Machine-learning estimates for known or invented materials (not calculations):

formula  symmetry  theory  remark  highest Γ-point phonon frequency [cm^-1]
rubidium iodide  Fm-3m, no. 225  ML-r²SCAN+rVV10  without LO-TO splitting  105
CoNb2S4  Fmm2  ML-DFT (r2SCAN)  without LO-TO splitting  406
Ba2La2Sn6Te3Se8  P-1, no. 2  ML-r²SCAN+rVV10  without LO-TO splitting  181
CaPtGa2O5  Cmcm, no. 63  ML-DFT (r2SCAN)  without LO-TO splitting  744
CdZn2(O2)(PO4)2  C2/c, no. 15  ML-DFT (r2SCAN)  without LO-TO splitting  1396
B22P3S4  Im-3m, no. 229  ML-DFT (r2SCAN)  without LO-TO splitting  1111
AgErAl4Se8  C2, no. 5  ML-r²SCAN+rVV10  without LO-TO splitting  409
WPd2  Immm, no. 71  ML-DFT (r2SCAN)  without LO-TO splitting  202
LaScO2Se  Cmcm, no. 63  ML-DFT (r2SCAN)  without LO-TO splitting  586
BaPbTh2O6  Amm2, no. 38  ML-r²SCANh  without LO-TO splitting  619
arsenic  P-1, no. 2  ML-r²SCAN+rVV10  without LO-TO splitting  272
CrMo2N6H6  P1, no. 1  ML-r²SCAN+rVV10  without LO-TO splitting  3255
SrSe3  Aea2, no. 41  ML-r²SCAN+rVV10  without LO-TO splitting  258
Cs2MgMn2GeTe5Se  P-1, no. 2  ML-r²SCAN+rVV10  without LO-TO splitting  299
AgBi3Te5  P3m1, no. 156  ML-r²SCAN+rVV10  without LO-TO splitting  152
K2GaF5·H2O  Cmcm, no. 63  ML-DFT (r2SCAN)  without LO-TO splitting  3718
trisilicon tetranitride  R-3, no. 148  ML-hybrid DFT (HSE06)  without LO-TO splitting  1097
Ca3YSb3  P213, no. 198  ML-HSEsol  without LO-TO splitting  209
trifluorosulfonium tetrafluoroborate  Cmc21, no. 36  ML-r²SCAN+rVV10  without LO-TO splitting  1308
V2CuMoO8  C2, no. 5  ML-r²SCAN+U  without LO-TO splitting  912
Gd12NbO20  I23  ML-DFT (r2SCAN)  without LO-TO splitting  659
CuC2O2N2H10I2  P-1, no. 2  ML-r²SCAN+rVV10  without LO-TO splitting  3654
Mg3Ga2Se6  C2, no. 5  ML-DFT (r2SCAN)  without LO-TO splitting  314
AsP2Cl21  R3c, no. 161  ML-r²SCAN+rVV10  without LO-TO splitting  575